Within ML-r²SCAN, the (010) surface of HfPtO4 (P1) is found to have an occupied surface-state level above the bulk VBM of 0.331 eV.

Within ML-r²SCAN, Sc2SnTe (R-3m, rhombohedral) is found to have a Poisson's coefficient ν of 0.268.